formula & symmetry & system & method & remark & result \\
\hline
amorphous magnesium boron oxide (Mg0.84B0.16O1.08) & - & - & ML-r²SCAN+rVV10 & a learned potential made the glass & ΔEf -2.83 eV atom⁻¹ \\
film of crystalline CuNi on a-SiO2 & - & - & ML-DFT (r2SCAN) & a learned potential made the glass; this method failed a lab check & Φm,eff 4.65 eV \\
NaBiGeSe4 & P21/c, No. 14 & - & ML-hybrid DFT (HSE06) & - & predicted bandgap 1.91 eV \\
LiPtSi5 & P4/mmm, No. 123 & - & ML-DFT (r2SCAN) & - & predicted bandgap 0.00 eV \\
RbK2Au3P2 & R-3m, No. 166 & - & ML-DFT (r2SCAN) & without LO-TO splitting & highest optical phonon frequency at Γ 323 1/cm \\
Sr3ZnO4 & R-3c, No. 167 & - & ML-r²SCANh & - & ΔEf -2.58 eV atom⁻¹ \\
Ca28Ga11 & Imm2, No. 44 & - & ML-DFT (r2SCAN) & - & shear elastic modulus 18.6 GPa \\
Pr2MnN3 & Immm, No. 71 & neutral nitrogen vacancy, N-rich & ML-r²SCAN+rVV10 & - & formation enthalpy 0.95 eV \\
film of Ru2B3 on AlN(10-10) & - & - & ML-r²SCAN with HSE06 band edges & this method failed a lab check & electron barrier height 2.50 eV \\
SrLa2HgTe2S5 & P-1, No. 2 & - & ML-r²SCAN+rVV10 & - & ΔEf -1.56 eV atom⁻¹ \\
a-Si-Te-Ge-S (35 at.% Te, 13 at.% Ge and 11 at.% S, balance Si) & - & - & ML-r²SCAN+rVV10 & a learned potential made the glass & ΔEf -0.01 eV atom⁻¹ \\
UFe4Si2 & Pnnm, No. 58 & neutral uranium vacancy, U-rich & ML-DFT (r2SCAN) & - & formation enthalpy 3.15 eV \\
Cs2Mn2ReSnBr12 & I-4, No. 82 & - & ML-DFT (r2SCAN) & - & predicted bandgap 1.66 eV \\
film of Mo3Ru on a-ZrO2, with 2 O/nm² at the interface & - & - & ML-DFT (r2SCAN) & a learned potential made the glass; this method failed a lab check & Φm,eff 4.20 eV \\
Lu2SiAl3(10-14) surface & R-3m, No. 166 & - & an ML model of the study of adsorption in HSE06 (starting from r²SCAN+rVV10's structures) & - & O adsorption energy (HSE06) -2.26 eV \\
Sc(0001)/ML PtSe2 & - & - & ML-r²SCAN+rVV10 with HSE06 band edges & this method failed a lab check & electron barrier height 1.38 eV \\